# Estimates from a network trained on simulations (not simulated directly)

Calculations on the interface between ScNi2Ga and CdTe(110) with ML-r2SCAN with HSE06 band edges (remark: this method failed a lab check) yield an electron injection barrier of -0.19 eV.
Calculations on a-ZrO2–Al2O3–SiO2 (60.8 mol% ZrO2, 26.6 mol% Al2O3, 12.7 mol% SiO2) with ML-r²SCAN (remark: a learned potential made the glass) yield a static dielectric constant ε_0 of 14.8.